# Machine-learning estimates for materials that may not exist (not first-principles results)

* PbTiO3/SrHf0.25Sn0.75O3 heterojunction, (001) orientation, at the in-plane lattice constant of LSAT: an ML model of a dielectric-dependent hybrid+SOC (remark: this method failed a lab check) barrier height for holes going from PbTiO3 to SrHf0.25Sn0.75O3 1.92 eV